ML estimates for known or invented materials

ML-hybrid DFT (HSE06) gives a MgO3Pb(01-12) slab [No. 148] (from the bulk band edges) a valence band maximum below the vacuum level of 7.4 eV.

ML-r²SCAN+rVV10 predicts that a-Al21.5Hf6.9Si5.1Ta2.9O63.6 (remark: a learned potential made the glass) has a Young's modulus of elasticity of 134 GPa.

ML-HSE06+SOC gives the junction between Cd0.1875Mg0.8125Te and MgSe0.25Te0.75, (001) orientation, at the in-plane lattice constant of CdTe (remark: this method failed a lab check) a conduction band lineup (MgSe0.25Te0.75 measured from Cd0.1875Mg0.8125Te) of 0.0 eV.

ML-hybrid DFT (HSE06) gives GaAlSe3 [P-4] an optical permittivity ε_opt of 6.0.

ML-r²SCAN+rVV10 gives AmBr6Li2 [No. 162] a predicted electronic band gap of 0.2 eV.

ML-DFT (r2SCAN) gives the neutral nitrogen vacancy in AlHfNTi2 [No. 123] (N-rich growth conditions) an E_form of 4.1 eV.

ML-r²SCAN+D4 gives a Ga2S5Si(110) slab [No. 23] a valence band maximum below the vacuum level of 6.5 eV.

ML-r²SCAN+rVV10 with HSE06 band edges predicts that antisite boron on the arsenic sublattice in boron arsenide [No. 216] (remark: further charges may be stable) has a trap level E_t − E_v (0/+1) of 0.1 eV.

an ML model of a dielectric-dependent hybrid+SOC predicts that the junction between AgSbO3 and LaGaO3, (001) orientation, at the in-plane lattice constant of YScO3 (remark: this method failed a lab check) has a valence band lineup (AgSbO3 measured from LaGaO3) of 0.7 eV.

ML-r²SCAN+U+rVV10 gives BaMnAgO3F [P-62m] a predicted electronic band gap of 1.7 eV.

ML-DFT (r2SCAN) predicts that Ag3Hf2Ir [No. 99] has a modulus of elasticity in shear of 55 GPa.

ML-r²SCAN+U gives TlSr2CoO5 [Cmc21] a m_h* of 5 m_e.

ML-r²SCAN+rVV10 gives amorphous Ti75Nb20Bi5 oxide (remark: a learned potential made the glass) a Young's modulus of elasticity of 109 GPa.

ML-r²SCAN+rVV10 gives AsBaPd [No. 194] a ΔH_f of -1.1 eV/atom.

ML-DFT (r2SCAN) gives K2Sr2SmGdMo2O12 [F-43m] an effective mass of electrons of 0.8 m_e.

ML-DFT (r2SCAN) predicts that an O6PuReSr2(112) slab [No. 12] has a H adsorption energy (r2SCAN) of -0.9 eV.

ML-hybrid DFT (HSE06) gives an antimony substitutional on tin in In2O5Sn [No. 63] (remark: further charges may be stable) a trap level E_t − E_v (0/+1) of 2.9 eV.

an ML model of the study of adsorption in HSE06 (starting from r²SCAN's structures) gives a nickel selenide(210) slab [No. 84] an adsorption energy E_ads of C at the HSE06 level of 3.7 eV.

ML-r²SCAN+rVV10 predicts that an AsSbTe3(100) slab [No. 12] has a valence band maximum below the vacuum level of 4.8 eV.

ML-r²SCAN with HSE06 band edges predicts that the YAu–Ga2AsP(110) interface (remark: this method failed a lab check) has a barrier height Φ_Bn of 0.9 eV.

ML-r²SCAN+rVV10 with HSE06 band edges gives a R-3c CaCO3(10-14)/I4/mcm Ba3SiO5(001) heterostructure a valence band lineup (CaCO3 measured from Ba3SiO5) of -2.6 eV.

ML-r²SCAN+rVV10 gives Sr4InP3S5 [I-42d] (remark: without LO-TO splitting) a maximum zone-center phonon frequency (no LO-TO splitting) of 478 cm⁻¹.

ML-r²SCAN+rVV10 with HSE06 band edges predicts that BiOI monolayer supported on Ag(100) (remark: this method failed a lab check) has a barrier height Φ_Bn of -0.6 eV.

ML-hybrid DFT (HSE06) predicts that Cl5Cs2STh [No. 107] has a predicted electronic band gap of 4.1 eV.

ML-DFT (r2SCAN) predicts that Zn2NiPdPt4 [Pmmm] has a predicted electronic band gap of 0.0 eV.

ML-DFT (r2SCAN) predicts that Nb3Pt on InP(001) has an interface energy per unit area of 0.2 J m⁻².

ML-DFT (r2SCAN) predicts that ClF16RbSb4 [No. 9] (remark: without LO-TO splitting) has a maximum zone-center phonon frequency (no LO-TO splitting) of 663 cm⁻¹.

ML-r²SCAN with HSE06 band edges predicts that Si on B's site in Sr2BN2F [Pnma] (remark: further charges may be stable) has a trap level E_t − E_v (0/+1) of 1.2 eV.

ML-DFT (r2SCAN) gives a neutral O vacancy in Cr2GeO4 [Fddd] (O-rich) an E_form of 3.9 eV.

ML-r²SCAN+rVV10 gives Pbca PdSe2(001) with a Fd-3m Gd2Ti2O7(100) overlayer (remark: this method failed a lab check) a work of separation of 0.4 J m⁻².

ML-r²SCAN+U predicts that a CoO8Te2Zn(010) slab [No. 65] (from the bulk band edges) has a valence band maximum below the vacuum level of 7.3 eV.

ML-r²SCAN+rVV10 gives F5H4Mg2P [No. 11] a modulus of elasticity in shear of 24 GPa.